# Predictions of a model fitted to DFT for materials that may not exist

## Nb3Ga on SiGe(001)
ML-r²SCAN with HSE06 band edges results
remark: this method failed a lab check
n-type barrier height: 0.51 eV

## Ba₃GeSe₄ in Pmm2, barium vacancy (V_Ba) diffusion, ion charge: 2, path: the easiest
ML-HSE06 on a learned potential's paths results
E_mig: 1.03 eV

## gallium arsenide/InₓGa₁₋ₓAs (x = 0.3125) interface, pseudomorphic on In₀.₃₇₅Al₀.₆₂₅As(001)
ML-HSE06 with spin–orbit coupling results
remark: this method failed a lab check
VBO (GaAs relative to In₀.₃₁₂₅Ga₀.₆₈₇₅As): 0.09 eV

## La₂Au₃Al intermetallic in Pmm2
ML-DFT (r2SCAN) results
predicted electronic band gap: 0.00 eV

## Th2Al in I4/mcm
ML-DFT (r2SCAN) results
plasma frequency: 4.02 eV

## potassium chromium selenide KCr₂Se₃ in R-3m
ML-DFT (r2SCAN) results
formation energy per atom: -0.99 eV/atom

## Pb in the Au matrix (T = 900 K)
ML-DFT (r2SCAN) results
free energy change per solute atom on segregation from the bulk to grain boundaries: -0.44 eV

## AlₓGa₁₋ₓSb (x = 0.4375)/AlAs₁₋ₓSbₓ (x = 0.75) interface, pseudomorphic on InP(001)
ML-HSE06 with spin–orbit coupling results
remark: this method failed a lab check
CBO (AlAs₀.₂₅Sb₀.₇₅ relative to Al₀.₄₃₇₅Ga₀.₅₆₂₅Sb): -0.08 eV

## scandium oxyfluoride in Pmmn
ML-r²SCAN+rVV10 results
effective mass of electrons: 2.21 m₀

## ruthenium aluminide (110)/scandium phosphate (100) interface
ML-r²SCAN+rVV10 with HSE06 band edges results
n-type barrier height: 2.14 eV

## LuNi₃Ga₂ intermetallic in P-3m1
ML-DFT (r2SCAN) results
predicted electronic band gap: 0.00 eV

## AsCuSY in P2₁/c, neutral copper monovacancy, Cu-rich
ML-r²SCAN+rVV10 results
formation energy: 0.32 eV

## non-crystalline Sn₁₁As₅₉Te₃₀ (at.%)
ML-r²SCAN+rVV10 results
remark: a learned potential made the glass
modulus of elasticity in tension: 26.0 GPa

## tantalum(110)/Pb-ended lead titanate (100) interface
ML-r²SCAN+rVV10 with HSE06 band edges results
n-type barrier height: 0.49 eV

## BaSn0.75Ti0.25O3/SrZrO3 on BaSnO3(001)
an ML model of a dielectric-dependent hybrid with spin–orbit coupling results
remark: this method failed a lab check
VBO (BaSn₀.₇₅Ti₀.₂₅O₃ relative to SrZrO₃): 0.21 eV

## lanthanum yttrium oxide La₃YO₆ in Ia-3, magnesium-on-lanthanum substitution
ML-r²SCAN with HSE06 band edges results
remark: further charges may be stable
charge-state transition level (+/0) referenced to the VBM: 1.07 eV